A fitted model's guesses for possibly hypothetical materials:

According to ML-r2SCAN+rVV10 with HSE06 band edges, Ti$_3$B$_4$ (001) (Immm)/InSe (0001) (R3m) (remark: this method failed a lab check) has an E$_F$ − E$_v$ at the interface of 0.57 eV. At the ML-r2SCAN+rVV10 with HSE06 band edges level, Fd-3m MgCu2(111) on P63mc AlN(0001)A, fit 3 (remark: this method failed a lab check) shows an E$_F$ − E$_v$ at the interface of 2.76 eV. According to ML-r2SCAN+rVV10 with HSE06 band edges, Ag (100) (Fm$\bar{3}$m)/Ba$_3$P$_2$O$_8$ (0001) (R$\bar{3}$m) (remark: this method failed a lab check) has an E$_F$ − E$_v$ at the interface of 2.52 eV. According to ML-r2SCAN+rVV10 with HSE06 band edges, Ti$_3$AlN (100) (Pm$\bar{3}$m)/ZnSe (100) (F$\bar{4}$3m) (remark: this method failed a lab check) has an E$_F$ − E$_v$ at the interface of 1.41 eV.